Compound, Space group, Theory, Energy distance from the lowest conduction band to the next [eV]
monoclinic Ca₅PbS₆, C2/m, ML-r2SCAN+rVV10, 0.42
orthorhombic RbBC₈, Ama2, ML-r²SCAN, 0.27
orthorhombic CsRbSb₂Se₄O₁₂, Pca2₁, ML-r²SCAN, 0.01
trigonal Rb₂AgAuI₆, P3m1, ML-r2SCAN+rVV10, 3.11